These calculated values have been blurred a little, so none is exact

## monoclinic hafnium(IV) oxide in P21/c, (Ca_Hf–S_O) defect complex
approximate HSE06 results
remark: Ca_Hf–S_O(+4) may not be converged; the host may rearrange around Ca_Hf(0)
pair binding energy for (Ca_Hf-S_O)^4+ formed from Ca_Hf^0 + S_O^4+ (energy released on pairing): 2.64 eV

## α-aluminum(III) oxide in R-3c, (V_Al–H_i) defect complex
approximate HSE06 results
remark: v_Al can rearrange into a lower defect
pair binding energy for (V_Al-H_i)^1- formed from V_Al^2- + H_i^1+ (energy released on pairing): 2.89 eV

## 4H-carborundum in P63mc, (P_C–P_C) defect complex
approximate HSE06 results
pair binding energy for (P_C-P_C)^2+ formed from P_C^1+ + P_C^1+ (energy released on pairing): -0.41 eV